A fitted model's guesses for known or invented materials (not first-principles results):

Compound, Symmetry, Case, Theory, Remark, Result
amorphous SiO2–HfO2 dielectric stack incorporating a layer of Ba–Sm–O with cation fractions of 75% Ba and 25% Sm, -, -, ML-DFT-r2SCAN, a learned potential made the glass; this method failed a lab check; the HfO2 is largely crystalline, ΔVT -1.187 V
MgCo4Ag3Au9, "I-42d, tetragonal", -, "ML-r2SCAN, quasi-harmonic to first order", -, average linear CTE at 300 K (r2SCAN) 16.9 ppm/K
"amorphous N-As-H (37 at.% As and 20 at.% H, balance N, 2.261 g/cm3)", -, -, ML-DFT-r2SCAN, a learned potential made the glass, zero-frequency dielectric constant 10.2
In0.4375Ga0.5625As/In0.3125Al0.25Ga0.4375As0.8125Sb0.1875 on GaSb(001), -, -, ML-HSE06 + spin-orbit coupling, this method failed a lab check, valence-band edge of In0.4375Ga0.5625As above that of In0.3125Al0.25Ga0.4375As0.8125Sb0.1875 -0.02 eV
Cs4B9Se9, "P-1, triclinic", -, ML-DFT-r2SCAN, -, electronic part of the relative permittivity at the r²SCAN level 3.65
Ba2CaO3, "C2/c, monoclinic", "migration of the Ca vacancy, ion charge: 2, path: the easiest", ML-r2SCAN on a learned potential's paths, -, diffusion energy barrier 2.36 eV
amorphous Ge21Ga22Si7S50, -, -, ML-r2SCAN+D3, a learned potential made the glass, energy of formation -0.41 eV per atom
Hf2TiIr3BiSb2, "I-4m2, tetragonal", -, ML-DFT-r2SCAN, -, formation energy from the elements -0.90 eV per atom
amorphous SiO2–HfO2 dielectric stack incorporating a layer of Ga–Ba–O with cation fractions of 75% Ga and 25% Ba, -, -, ML-DFT-r2SCAN, a learned potential made the glass; this method failed a lab check; the HfO2 is largely crystalline, ΔVT -0.409 V
Y4AuNi3, "P4/mmm, tetragonal", -, ML-DFT-r2SCAN, -, plasma frequency 5.39 eV
monolayer TiS3 on Zn(10-10), -, -, ML-r2SCAN+rVV10, -, work of adhesion W_adh for rigid separation 0.45 J/m²
Au2AlC, "R3c, rhombohedral", -, ML-DFT-PBEsol, -, shear modulus μ 47.4 GPa